Note: every value here is a machine-learned estimate of the named method's result; none was calculated or measured. Some random noise has been added.

For one S atom in an interstitial position at the interface that Si(001) forms with amorphous Ho2Si2O7 (remark: an idealized interface; a learned potential made the glass), the interfacial segregation energy (energy at the preferred interface site, taking the semiconductor interior as zero) expected from ML-predicted r2SCAN is -2.1 eV.
Property: binding energy (neutral pair relative to its separate neutral parts, positive if bound); system: one Sb atom in place of a host O atom immediately neighbouring the Ba-on-Al substitution in Al2O3 (R-3c); ML-predicted HSE06 value: 2.39 eV.
ML-predicted HSE06 pairwise binding energy for a single N atom replacing Ge and one F atom in place of a host Si atom side by side in SiGe (F-43m) (remark: all defects neutral): 2.3 eV.
For reference, the ML-predicted HSE06 binding energy (separated minus paired, all defects neutral) for an extra Sc atom between lattice sites taken up by an empty La lattice site in La2O3 is about 8.4 eV.
The ML-predicted r2SCAN work of adhesion (energy per area to part the interface into relaxed surfaces, leaving the impurity where the energy is lower) for CuZn(110) on C40-type TaSi2(11-21) with Cr impurities at 1.1e15 cm⁻² between them (remark: not checked against measurements) is 3.3 J/m².
With exchange and correlation described by ML-predicted r2SCAN+rVV10, the relaxed separation work for the Ga(010)/rock salt-type NaF(001) stack with C at an areal density of 6.7 nm^-2 between the layers (remark: this method failed a lab check: a work of adhesion's change between two substrates) is 0.3 J/m2.
Evaluating the work of adhesion (energy per area to part the interface into relaxed surfaces, leaving the impurity where the energy is lower) for Ir(111) deposited over 1.0e15 atoms/cm² of N on RuO2(101) (rutile structure) (remark: this method has passed no lab check, and failed one on pairs that react) with ML-predicted r2SCAN+rVV10 gives about 1.14 J/m².
For Ti at an interstitial site sitting between the YGa6 film and the Si(001) surface (remark: an idealized interface), the dopant segregation energy (positive if the dopant prefers the semiconductor interior to every interface site) at the ML-predicted r2SCAN level of theory is -0.98 eV.
With exchange and correlation described by ML-predicted HSE06, the pair binding energy (energy of the isolated neutral defects minus that of the neutral pair) for the nearest-neighbour configuration of Bi on the O sublattice and the Cr_i defect in bixbyite In2O3 is 1.5 eV.
The ML-predicted r2SCAN data give the dopant segregation energy (positive if the dopant prefers the semiconductor interior to every interface site) for a single Cr interstitial at the junction of Hf2Ni and Si(001) (remark: an idealized interface) as -2.8 eV.
Evaluating the separation energy per unit area (after relaxation, impurity kept on the side that minimizes the energy) for the Co(0001)/N-ended MoN(11-20) (δ-MoN structure) interface after the addition of B at a coverage of 0.38 ML (remark: not checked against measurements) with ML-predicted r2SCAN gives 2.2 J/m2.
Within the ML-predicted r2SCAN+rVV10 approximation, the work of adhesion (energy per area to part the interface into relaxed surfaces, leaving the impurity where the energy is lower) for the Bi(0001)/calcium hexaboride-type LaB6(111) interface with H impurities at 5.9e14 cm⁻² (remark: this method has passed no lab check, and failed one on pairs that react) takes the value 0.53 J/m2.
